According to ML-r2SCAN+rVV10, amorphous Zn49Sn29Al13Si9 oxide (remark: a learned potential made the glass) has a formation energy per atom (E_form) of -2.00 eV/atom. At the ML-r2SCAN level, Ga8Ge (C2221) shows a bulk resistivity at room temperature of 14.8 μΩ·cm. According to ML-r2SCAN, NiMnGe (P21/m) has an elastic shear modulus of 54 GPa. At the ML model of a dielectric-dependent hybrid + SOC level, a KTaO3/CaZrO3 heterostructure grown on Ba0.5Sr0.5TiO3(001) (remark: this method failed a lab check) shows a CBO (CaZrO3 − KTaO3) of 2.22 eV.